Task: estimate the ML-r2SCAN+U result for the (10-10) surface of Ba3Ta2VO9 (space group P-3m1).
Answer: predicted electronic band gap of the surface 1.0 eV

Q: What does ML-r²SCAN give for the (100) face of Sr2Cu2HfS5 (space group C2/m)?
A: The predicted electronic band gap of the surface is 0.4 eV.

Task: estimate the ML-r2SCAN+rVV10 result for the (101) face of KGaTe2 (space group I-42d).
Answer: predicted electronic band gap of the surface 1.5 eV

Q: What does ML-r²SCAN give for the (110) surface of K2Mg2NiH6 (space group Pnma)?
A: The predicted electronic band gap of the surface is 1.7 eV.

Task: estimate the ML-r2SCAN+rVV10 result for the (010) face of AlGaSe3 (space group Cmc21).
Answer: predicted electronic band gap of the surface 1.9 eV

Task: estimate the ML-r2SCAN+rVV10 result for the (110) face of Tl2Mg3S4 (space group C2/c).
Answer: predicted electronic band gap of the surface 2.4 eV

Q: What does ML-r2SCAN+rVV10 give for the (001) face of rubidium cadmium trichloride (space group Pnma)?
A: The predicted electronic band gap of the surface is 4.1 eV.

Q: What does ML-r2SCAN+rVV10 give for the (100) face of corrosive sublimate (space group Pnma)?
A: The predicted electronic band gap of the surface is 2.8 eV.

Q: What does ML-r2SCAN+rVV10 give for the (131) surface of BaGe2Br6 (space group C2/m)?
A: The predicted electronic band gap of the surface is 2.8 eV.

Q: What does ML-r2SCAN+rVV10 give for the (111) face of Y2MgSe4 (space group Fd-3m)?
A: The predicted electronic band gap of the surface is 1.3 eV.

Q: What does ML-r2SCAN+rVV10 give for the (011) face of K6Li3Al3Sb2As4 (space group Ibam)?
A: The predicted electronic band gap of the surface is 1.1 eV.

Q: What does ML-r²SCAN give for the (110) face of Sr2TlGaO5 (space group Imma)?
A: The predicted electronic band gap of the surface is 0.9 eV.